Estimates, from a fitted model

Columns: ML-estimated isotropic shear modulus [GPa]; ML-estimated ΔH_f [eV/atom]; ML-estimated thermal conductivity [W/m·K]; ML-estimated Debye θ [K]; ML-estimated melting point T_m [K]
HfK3F7: 17 -3.58 1.18 282 1100
TlGe2SbF10: 12 -2.38 0.85 201 580
PdNaF3: 21 -2.13 2.82 307 970
Y7GdO12 (space group I212121, orthorhombic): 66 -3.92 6.4 469 2500
Ti2MgC: 71 -0.54 32.7 556 1900
Sm2As4W6O25: 36 -2.21 1.80 310 1200
Fe2SrZrO6: 79 -2.66 3.68 508 1900
Fe2As2O7: 40 -1.52 3.82 416 1300
FeNO3: 28 -0.79 5.4 389 750
As4W5: 100 -0.12 9.0 346 1900
La0.9Sc0.1B6.09: 120 -0.54 93 754 2900
YRh3B0.6C0.4: 80 -0.70 20.0 363 1900
Co2H2GeO5: 37 -1.45 3.52 439 1200
ScSr2Cl7: 13 -2.68 1.10 234 990
Ga2BeO4: 110 -2.52 13.2 670 1900
iron(III) iodide (FeI3): 7.8 -0.30 1.11 120 620
Ti3Y12SiS12O14: 48 -3.04 1.72 398 1900
Cr0.92Ni4Sb1.9Sn10.1: 43 -0.19 18.0 249 960
B0.04Si0.96O2: 49 -3.13 5.6 619 1500
YKO2: 55 -3.09 6.6 463 2200
Ir2Ta (space group I4/mmm, tetragonal): 150 -0.62 24.0 333 2700
potassium calcium fluoride (KCaF3): 28 -3.74 4.44 419 1400
Mg2Ag0.0352Cu0.4048Sn0.55Bi0.01: 25 -0.17 37.4 303 850
Ta2Nb4Fe: 64 -0.05 21.0 299 2000